ML estimates for real and hypothetical materials.

Q: What does an ML model of a learned potential give for amorphous Sb28Si25S47?
A: The mass density (ρ) is 2.97 g cm⁻³.

Task: estimate the ML-DFT (r2SCAN) result for Mg4Zn7AgRh4 (P42, no. 77).
Answer: electron-phonon resistivity at 300 K 11.8 μΩ-cm